Values estimated by a neural network for possibly hypothetical materials (not calculations):

| formula | symmetry | functional | result |
|---|---|---|---|
| Ti2Ni5IrPt4 | P4/mmm | ML-r2SCAN | longitudinal sound speed 5.18 km/s |
| titanium nickel antimonide (Ti$_3$Ni$_4$Sb$_4$) | #155 | ML-r2SCAN | electron mass (along c) 1.28 m_e |
| ordered Sr$_{0.5}$Ca$_{0.5}$F$_2$ | #141 | ML-r2SCAN | volume 14.6 Å³ per atom |
| Sc$_2$SiFeO$_6$ | #146 | ML-r2SCAN | hole density of states mass 26.5 m_e |